Machine-learning estimates, not calculations

Fm-3m SnTe(100)/F-43m GaSb(100) by surrogate r2SCAN+rVV10 → ideal work of separation 0.73 J/m^2
P63/mmc Tm(10-11)/C2/m CuAl(11-2) by surrogate r2SCAN+rVV10 → ideal work of separation 3.05 J/m^2